Machine-learning estimates, not calculations

4H-SiC, (Fᵢ + v(C)) complex
functional: ML-predicted HSE06
remark: shallow levels aren't counted
trap level E_t − E_v (3+/2+): 0.43 eV

baddeleyite-type HfO₂, (W(Hf) + Cu(Hf)) complex
functional: ML-estimated HSE06
binding energy (energy released on pairing) for (Cu(Hf)-W(Hf))¹⁺ from Cu(Hf)¹⁻ + W(Hf)²⁺: 0.86 eV

ZrO2 (space group P21/c), Al migration by the interstitial mechanism, monoclinic, charge +1
functional: ML-predicted r²SCAN
migration barrier: 2.46 eV